Calculated results with some random noise added

## monoclinic ZrO2 [P21/c], Ti on Zr's site next to interstitial O
approximate HSE06 results
binding energy (positive if they attract) (Ti_Zr(0) + O_i(+2) → Ti_Zr–O_i(+2)): 0.65 eV

## monoclinic hafnium oxide, Lu$_{Hf}$–C$_{O}$
approximate HSE06 results
binding energy (positive if they attract) (C_O(+3) + Lu_Hf(-1) → C_O–Lu_Hf(+2)): 1 eV

## 4H-silicon carbide, V$_{C}$–B$_{Si}$
approximate HSE06 results
binding energy (positive if they attract) (B_Si(-1) + v_C(+1) → B_Si–v_C(0)): 1.95 eV

## c-silicon, Sb$_{Si}$–Ga$_{Si}$
approximate HSE06 results
binding energy (positive if they attract) (between neutral defects): 1.47 eV

## ordered Hf$_{0.5}$Zr$_{0.5}$O$_{2}$ [No. 7], Y$_{Zr}$–Sc$_{Hf}$, chemically ordered alloy
approximate HSE06 results
remark: the host may rearrange around Sc_Hf–Y_Zr(+2); the host may rearrange around Sc_Hf(+1); the host may rearrange around Y_Zr(+1)
binding energy (positive if they attract) (Sc_Hf(+1) + Y_Zr(+1) → Sc_Hf–Y_Zr(+2)): 0.9 eV

## diamond-cubic germanium, Sb$_{Ge}$–Al$_{Ge}$
approximate HSE06 results
binding energy (positive if they attract) (between neutral defects): 0.79 eV

## beta-gallium oxide, Zr$_{Ga}$–N$_{O}$
approximate HSE06 results
remark: N_O–Zr_Ga(+5) may not be converged; the host may rearrange around N_O–Zr_Ga(+5)
binding energy (positive if they attract) (N_O(+4) + Zr_Ga(+1) → N_O–Zr_Ga(+5)): -2.42 eV

## β-silicon nitride, Hf$_{Si}$–C$_{Si}$
approximate HSE06 results
binding energy (positive if they attract) (C_Si(-2) + Hf_Si(-1) → C_Si–Hf_Si(-3)): 2.08 eV